ML-r2SCAN gives NaZrTcW₂O₁₂ in Cm an electron polaron stabilization energy of 319 meV.
ML-r2SCAN+rVV10 and r2SCAN gives Ag₂GeTeS₂ in Imm2 an electron polaron stabilization energy of 5 meV.
ML-r2SCAN predicts that SrSc2WO7 in P21/c has an electron polaron stabilization energy of 328 meV.
ML-r2SCAN+rVV10 and r2SCAN predicts that ZnGaAlTe₄ in P1̄ has an electron polaron stabilization energy of 12 meV.
ML-r2SCAN+rVV10 and r2SCAN gives HgSb₂ in P2₁/c an electron polaron stabilization energy of 2 meV.
ML-r2SCAN gives Ba₃Ca₃MgCd₂F₁₈ in P2₁ an electron polaron stabilization energy of 218 meV.
ML-r2SCAN predicts that Ba₃LaLuO₆ in R3̄c has an electron polaron stabilization energy of 221 meV.
ML-r2SCAN gives BaGe(PO₄)₂ in C2/m an electron polaron stabilization energy of 183 meV.